{"formula": "Ti3FeRu2P3", "sg": "Amm2, #38", "xc": "ML-r2SCAN+rVV10", "bulk elastic modulus [GPa]": 232}
{"formula": "Mg(0001)/monolayer PtS2 junction", "xc": "ML-r2SCAN+rVV10", "energy per unit area to separate the interface into unrelaxed slabs [J/m2]": 2.00}
{"formula": "PdClF", "sg": "P4/nmm, #129", "xc": "ML-DFT-HSE06", "estimated electronic band gap [eV]": 2.23}
{"formula": "Li2HfTe2S", "sg": "Immm", "xc": "ML-DFT-r2SCAN", "effective hole mass [m₀]": 0.292}
{"formula": "Sr2TiIrO6", "sg": "C2/m, #12", "xc": "ML-DFT-HSE06", "estimated electronic band gap [eV]": 0.14}
{"formula": "zinc diarsenide(11-1) surface", "sg": "C2/c, #15", "xc": "ML-r2SCAN+rVV10", "γ_surf [J/m2]": 0.67}
{"formula": "yttrium tantalate", "sg": "P2/c, #13", "case": "Ta-site W", "xc": "ML-DFT-HSE06", "remark": "further charges may be stable", "trap level Et − Ev (0/+) [eV]": 3.79}
{"formula": "Cd8Zn23CoTe32", "sg": "P-42m, #111", "xc": "ML-DFT-HSE06", "ΔHf [eV/atom]": -0.59}
{"formula": "LiZn5AgBe3", "sg": "P4mm, #99", "xc": "ML-DFT-r2SCAN", "ΔHf [eV/atom]": -0.01}
{"formula": "SbPaO4", "sg": "P1", "xc": "ML-DFT-HSE06", "estimated electronic band gap [eV]": 3.46}
{"formula": "a-HfO2/crystalline Mo3AlN4 interface", "xc": "ML-DFT-r2SCAN", "remark": "a learned potential made the glass", "work per unit area to separate the interface without relaxation [J/m2]": 2.44}
{"formula": "bilayer NbS2Br2", "xc": "ML-r2SCAN+rVV10", "remark": "this method failed a lab check", "ideal work of separation [J/m2]": 0.224}
{"formula": "glassy Ti0.63Sn0.28Nb0.09O2.045", "xc": "ML-r2SCAN+rVV10", "remark": "a learned potential made the glass", "ρ [g/cm^3]": 4.79}
{"formula": "NiSi2(110)/monolayer MoSe2 junction", "xc": "ML-r2SCAN+rVV10 with HSE06 band edges", "remark": "this method failed a lab check", "φBn [eV]": 0.99}
{"formula": "Pm-3m RbCaF3(110)/F-43m SiC(110)", "xc": "ML-r2SCAN+rVV10 with HSE06 band edges", "VBM of RbCaF3 relative to SiC [eV]": -5.14}
{"formula": "HgCd2Te3(001) surface", "sg": "I-4m2, #119", "xc": "ML-r2SCAN+rVV10", "ionization energy [eV]": 5.46}
{"formula": "Cmme Pb2OClF(010)/Fm-3m NaBr(100) junction", "xc": "ML-r2SCAN+rVV10", "remark": "this method failed a lab check", "work of separation W_sep [J/m2]": 0.27}
{"formula": "zirconium", "sg": "P63/mmc, #194", "case": "dilute Mn solute", "xc": "ML-DFT-r2SCAN", "solution energy relative to the elemental solute [eV]": 0.36}
{"formula": "KNaUS4", "sg": "P-1", "xc": "ML-DFT-r2SCAN", "ΔHf [eV/atom]": -1.44}
{"formula": "Pd3Al", "sg": "Cmcm, #63", "xc": "ML-DFT-r2SCAN", "ΔHf [eV/atom]": -0.63}
{"formula": "CsRbFe4P2N2", "sg": "I-4m2, #119", "xc": "ML-DFT-r2SCAN", "plasma energy ħω_p [eV]": 1.36}
{"formula": "lithium niobate-structured LiNbO3(11−20) covered by Ga(010)", "xc": "ML-r2SCAN+rVV10 with HSE06 band edges", "φBn [eV]": 0.65}
{"formula": "InBO3", "sg": "P63/m", "case": "(10-10) surface, from the bulk band edges", "xc": "ML-DFT-HSE06", "ionization energy [eV]": 8.53}
{"formula": "BaCa4Au5(102) surface", "sg": "P4/mmm, #123", "xc": "ML-DFT-r2SCAN", "vacuum work function [eV]": 2.73}